{"formula": "Y5Sn3 (11-22)", "sg": "#193", "xc": "ML-r2SCAN", "electron work function [eV]": 3.43}
{"formula": "ordered Mg0.25Cd0.75Se", "sg": "#215", "case": "In atom occupying a Cd lattice site", "xc": "ML-DD-RSH-CAM", "remark": "further charges may be stable", "charge-state transition level (+/0) referenced to the VBM [eV]": 2.64}
{"formula": "MnAuSe2 (10-17)", "sg": "#166", "xc": "ML-r2SCAN", "surface energy γ [J/m2]": 0.33}
{"formula": "film of crystalline YSbHf2 on a-ZrO2", "xc": "ML-r2SCAN", "remark": "a learned potential made the glass", "unrelaxed Wad [J/m2]": 3.61}